ML-r²SCAN+rVV10 gives amorphous Hf41Ta36Sr23 oxide (remark: a learned potential made the glass) a density of 7.73 g/cm³.
ML-r²SCAN+rVV10 gives amorphous lutetium hafnium oxynitride (Hf/(Lu+Hf) = 0.49, N/(N+O) = 0.31) (remark: a learned potential made the glass) a density of 9.70 g/cm³.
ML-r²SCAN+rVV10 predicts that melt-quenched amorphous Ta$_2$O$_5$-SiO$_2$-Al$_2$O$_3$ (37.4 mol% Ta$_2$O$_5$ and 15.3 mol% Al$_2$O$_3$, balance SiO$_2$) (remark: a learned potential made the glass) has a density of 5.15 g/cm³.
ML-r²SCAN+rVV10 predicts that amorphous Li47Si41B12 oxide (remark: a learned potential made the glass) has a density of 2.32 g/cm³.
ML-r²SCAN+rVV10 predicts that amorphous Ge0.07Sb0.04Te0.89 (remark: a learned potential made the glass) has a density of 5.68 g/cm³.
ML-r²SCAN+rVV10 predicts that amorphous La0.27Zr0.26Al0.26Ba0.21O1.525 (remark: a learned potential made the glass) has a density of 5.13 g/cm³.
ML-r²SCAN predicts that amorphous Fe0.66Hf0.11B0.23 (remark: a learned potential made the glass) has a density of 8.68 g/cm³.
ML-r²SCAN+rVV10 predicts that amorphous Zr0.5Mg0.28Se0.22 (remark: a learned potential made the glass) has a density of 5.00 g/cm³.
ML-r²SCAN+rVV10 predicts that amorphous Ta0.45Ti0.3La0.25O2.1 (remark: a learned potential made the glass) has a density of 6.52 g/cm³.
ML-r²SCAN+rVV10 predicts that amorphous Pb0.22Sb0.31Te0.47 (remark: a learned potential made the glass) has a density of 6.40 g/cm³.
ML-r²SCAN gives amorphous Co0.55W0.22B0.23 (remark: a learned potential made the glass) a density of 11.81 g/cm³.
ML-r²SCAN+rVV10 gives amorphous hafnium silicon oxynitride (Si/(Hf+Si) = 0.33, N/(N+O) = 0.52) (remark: a learned potential made the glass) a density of 7.92 g/cm³.